crystalline PdRe on an a-Al<sub>2</sub>O<sub>3</sub> substrate
functional: ML-DFT (r2SCAN)
remark: a learned potential made the glass; this method failed a lab check
metal gate effective work function: 4.81 eV

IrSb on an a-HfSiO<sub>4</sub> substrate
functional: ML-DFT (r2SCAN)
remark: a learned potential made the glass; this method failed a lab check
metal gate effective work function: 4.86 eV

crystalline LaTaN<sub>2</sub> on an a-ZrO<sub>2</sub> substrate
functional: ML-DFT (r2SCAN)
remark: a learned potential made the glass; this method failed a lab check
metal gate effective work function: 3.55 eV

crystalline CuIr on amorphous Al2O3
functional: ML-DFT (r2SCAN)
remark: a learned potential made the glass; this method failed a lab check
metal gate effective work function: 5.10 eV

ZrTl on an a-Al<sub>2</sub>O<sub>3</sub> substrate
functional: ML-DFT (r2SCAN)
remark: a learned potential made the glass; this method failed a lab check
metal gate effective work function: 3.89 eV

TiY on an a-Al<sub>2</sub>O<sub>3</sub> substrate
functional: ML-DFT (r2SCAN)
remark: a learned potential made the glass; this method failed a lab check
metal gate effective work function: 3.38 eV

NbPt on an a-HfO<sub>2</sub> substrate, with 7 O/nm² at the interface
functional: ML-DFT (r2SCAN)
remark: a learned potential made the glass; this method failed a lab check
metal gate effective work function: 4.67 eV

Co<sub>3</sub>Cr on an a-ZrO<sub>2</sub> substrate
functional: ML-DFT (r2SCAN)
remark: a learned potential made the glass; this method failed a lab check
metal gate effective work function: 4.33 eV

GaTi on an a-HfO<sub>2</sub> substrate
functional: ML-DFT (r2SCAN)
remark: a learned potential made the glass; this method failed a lab check
metal gate effective work function: 3.78 eV

Ni<sub>3</sub>Pt on an a-SiO<sub>2</sub> substrate
functional: ML-DFT (r2SCAN)
remark: a learned potential made the glass; this method failed a lab check
metal gate effective work function: 4.51 eV

crystalline WAlN<sub>2</sub> on an a-HfSiO<sub>4</sub> substrate, with 7 O/nm² at the interface
functional: ML-DFT (r2SCAN)
remark: a learned potential made the glass; this method failed a lab check
metal gate effective work function: 5.06 eV

crystalline Ti<sub>3</sub>Ir on an a-HfO<sub>2</sub> substrate, with 7 O/nm² at the interface
functional: ML-DFT (r2SCAN)
remark: a learned potential made the glass; this method failed a lab check
metal gate effective work function: 3.84 eV

crystalline Ti3Pt on amorphous Al2O3
functional: ML-DFT (r2SCAN)
remark: a learned potential made the glass; this method failed a lab check
metal gate effective work function: 3.90 eV

largely disordered SbY on an a-Al<sub>2</sub>O<sub>3</sub> substrate, with 2 O/nm² at the interface
functional: ML-DFT (r2SCAN)
remark: a learned potential made the glass; this method failed a lab check
metal gate effective work function: 3.73 eV

Ir3Be on amorphous ZrO2
functional: ML-DFT (r2SCAN)
remark: a learned potential made the glass; this method failed a lab check
metal gate effective work function: 4.60 eV

SrZr on an a-Al<sub>2</sub>O<sub>3</sub> substrate
functional: ML-DFT (r2SCAN)
remark: a learned potential made the glass; this method failed a lab check
metal gate effective work function: 3.27 eV